Ba2As6O11 in P1
functional: ML-r2SCAN
mh*: 5.0 m_0

amorphous Ta64Bi18Co12La6 oxide
functional: ML-r2SCAN with HSE06's shift
remark: a learned potential made the glass; this method failed a lab check
estimated Tauc optical gap: 4.35 eV

Rh8MgY3 in R3m
functional: ML-r2SCAN
plasma frequency: 3.92 eV

Hf3Si2 on α-Ga2O3(0001)
functional: ML-r2SCAN with HSE06 band edges
remark: this method failed a lab check
electron barrier height: -0.01 eV

PmTl2TeBr3Cl6 in Cmmm
functional: ML-r2SCAN+rVV10
conduction-band effective mass: 1.30 m_0

monolayer α-In2Se3 (tetrahedral In down) on Re(10-10)
functional: ML-r2SCAN+rVV10 with HSE06 band edges
remark: this method failed a lab check
electron barrier height: 0.29 eV

amorphous HfAlON (24.6 at.% Hf, 13.2 at.% Al, 48.5 at.% O and 13.7 at.% N)
functional: ML-r2SCAN+rVV10
remark: a learned potential made the glass
density: 7.94 g/cc

RhSbAs in P2_1/c, O dopant on an As site (O_As)
functional: ML-r2SCAN with HSE06 band edges
remark: further charges may be stable
(0/1+) charge transition level above the VBM: 0.26 eV

Ru3MnCu3EuO12 in R-3, neutral vacancy on the O sublattice (V_O), oxygen chemical potential at its upper limit
functional: ML-r2SCAN
E_f: 3.27 eV

GaFe2Si in P4/mmm, (001)-oriented surface
functional: ML-r2SCAN
specific surface energy: 2.17 J/m²

Nb3Be gate on ZrO2
functional: ML-r2SCAN
remark: a learned potential made the glass; this method failed a lab check
metal gate effective work function: 3.92 eV

P63mc CdSe(0001)A on R3m BaTiO3(11-20)
functional: ML-r2SCAN+rVV10
remark: this method failed a lab check
work per unit area to separate the interface into two free surfaces: 0.68 J/m²

TiMg3CaN4 in Cm, vacancy on the N sublattice (V_N)
functional: ML-r2SCAN with HSE06 band edges
remark: further charges may be stable
(0/1+) charge transition level above the VBM: 2.65 eV

Ru with Hg in solid solution (900 K)
functional: ML-r2SCAN
intergranular segregation free energy: -0.87 eV

amorphous hafnium yttrium boron lanthanum oxide (Hf0.65Y0.15B0.11La0.09O1.825)
functional: ML-r2SCAN with HSE06's shift
remark: a learned potential made the glass; this method failed a lab check
estimated Tauc optical gap: 5.57 eV

Fr2NaEuF6 in Fm-3m
functional: ML-HSE06
estimated band-gap energy: 5.01 eV

Nb(110) on CeO2(111) (fluorite structure)
functional: ML-r2SCAN+rVV10 with HSE06 band edges
electron barrier height: 0.67 eV

Os(0001) on TiN(001) (rock salt structure)
functional: ML-r2SCAN+rVV10
remark: this method failed a lab check
reversible work per unit area to separate the interface into two free surfaces: 2.91 J/m²

Cr(110) on top of fluorite-type ThO2(111)
functional: ML-r2SCAN+rVV10 with HSE06 band edges
electron barrier height: 1.69 eV

LaPa4InNi4 in P-1
functional: ML-r2SCAN
modulus of elasticity in shear: 32.8 GPa

HfAlNdBaO6 in F-43m, (210)-oriented surface
functional: ML-r2SCAN
specific surface energy: 1.48 J/m²

trimagnesium diarsenate in R-3m
functional: ML-r2SCAN+rVV10
compression modulus: 121 GPa

SrTa2O11P2 in R-3m
functional: ML-r2SCAN
remark: without LO-TO splitting
highest Γ-point phonon frequency: 1189 cm-1

bilayer LaS3
functional: ML-r2SCAN+rVV10
remark: this method failed a lab check
energy per unit area required to separate the layers: 0.303 J/m²

AgLaSrSe2Te in Cmcm
functional: ML-r2SCAN+rVV10
remark: without LO-TO splitting
highest Γ-point phonon frequency: 172 cm-1

amorphous SiO2/HfO2 with an oxide layer of 50% La and 50% Th
functional: ML-r2SCAN
remark: a learned potential made the glass; this method failed a lab check; the HfO2 is largely crystalline
ΔVt: -0.515 V

interface of BaHf0.25Ti0.75O3 with Sr0.5Ca0.5Sn0.25Ti0.75O3, coherently strained to (001)-oriented SrHf0.5Sn0.5O3
functional: an ML model of a dielectric-dependent hybrid with spin–orbit coupling
remark: this method failed a lab check
conduction band step from BaHf0.25Ti0.75O3 to Sr0.5Ca0.5Sn0.25Ti0.75O3: 0.23 eV

Zn6TlGd3Li2 in P6/mmm
functional: ML-r2SCAN
estimated band-gap energy: 0.00 eV

amorphous Ir-Co-P (18 at.% Co and 8 at.% P, balance Ir)
functional: ML-r2SCAN
remark: a learned potential made the glass; the modulus is about 15% above a fully relaxed glass's
Young modulus: 171 GPa

AuCu12Ga3 in P4/mmm
functional: ML-r2SCAN
estimated band-gap energy: 0.00 eV

TmHS in P-6m2
functional: ML-GW (G0W0@r2SCAN)
remark: 4f levels left out
estimated band-gap energy: 2.99 eV

C8H30N4O24Sc2 in P-1, (1-10)-oriented surface
functional: an ML model of the study of adsorption in HSE06+D4 (starting from r2SCAN's structures)
HSE06-D4 Ead of H: 0.23 eV